Surrogate-model predictions

According to ML-predicted HSE06, one Al atom in place of a host Si atom and the Ag_Si substitutional defect on neighbouring sites in low quartz (SiO2) (remark: shallow levels aren't counted) has a (-1/-2) level measured from the valence band maximum of 2.73 eV.
At the ML-HSE06 level, the 1NN complex of substitutional I on the O site with the Sn-on-Y substitution in bixbyite Y2O3 (remark: shallow levels aren't counted) shows a transition level above valence band (0/-2) of 4.87 eV.
At the surrogate HSE06 level, Ge on Hf's site next to P on Zr's site in HfZrO4 in Pc (an ordered alloy) (remark: shallow levels aren't counted) shows a transition level for -3/-5 relative to the VBM of 5.22 eV.
At the ML-HSE06 level, the Ag_W substitutional defect with substitutional Nb on the W site as its nearest neighbour in 2H-WSe2 in P63/mmc (remark: shallow levels aren't counted) shows a transition level above valence band (-2/-3) of 1.34 eV.
According to ML-predicted HSE06, a complex of substitutional Ti on the Ge site and one Li atom in an interstitial position at nearest-neighbour separation in α-quartz GeO2 (remark: shallow levels aren't counted) has a +1/-1 charge-state transition energy above the VBM of 4.82 eV.
According to estimated HSE06, the first-neighbour pair formed by the C_N substitutional defect and substitutional S on the N site in beta-Si3N4 (remark: shallow levels aren't counted) has an energy of the +1/0 transition above the valence band top of 1.36 eV.
At the surrogate HSE06 level, Be substituting for Hf next to a F_i interstitial in m-HfO2 (remark: shallow levels aren't counted) shows a thermodynamic -1/-3 level above the valence band of 2.35 eV.
According to ML-HSE06, a nearest-neighbor pair of a Zr_Mo substitution and Hf substituting for Mo in bulk 2H-MoS2 (remark: shallow levels aren't counted) has a ε(-2/-3) above the valence band maximum of 0.99 eV.
According to ML-estimated HSE06, C on the La sublattice immediately neighbouring one F atom in place of a host O atom in hexagonal La2O3 (remark: shallow levels aren't counted) has a +4/+3 charge-state transition energy above the VBM of 0.29 eV.
According to surrogate HSE06, Pd substituting for Si next to N substituting for Si in silicon (remark: shallow levels aren't counted) has an energy of the +1/0 transition above the valence band top of 0.42 eV.
According to ML-estimated HSE06, the Al_Si substitutional defect as a nearest neighbour of Se at a site normally held by C in 4H-SiC in P63mc (remark: shallow levels aren't counted) has a transition level above valence band (0/-1) of 3 eV.
At the surrogate HSE06 level, As at a site normally held by O immediately neighbouring substitutional Al on the Ti site in rutile TiO2 in P42/mnm (remark: shallow levels aren't counted) shows a transition level above valence band (+2/0) of 2 eV.
According to surrogate HSE06, W at a site normally held by Ga in the first coordination shell of Li at a site normally held by Ga in beta-Ga2O3 in C2/m (remark: shallow levels aren't counted) has a thermodynamic +2/+1 level above the valence band of 0.55 eV.
At the ML-HSE06 level, the Ag_In-C_P complex in zinc-blende InP in F-43m (remark: shallow levels aren't counted) shows a ε(-2/-3) above the valence band maximum of 1.18 eV.
At the estimated HSE06 level, the 1NN complex of Sc at a site normally held by Al with an interstitial Al atom in sapphire (Al2O3) (remark: shallow levels aren't counted) shows a +3/+2 level relative to the VBM of 5.44 eV.
According to ML-estimated HSE06, the La_Sc-S_O complex in bixbyite Sc2O3 (remark: shallow levels aren't counted) has a ε(-1/-2) referenced to the valence band edge of 5.62 eV.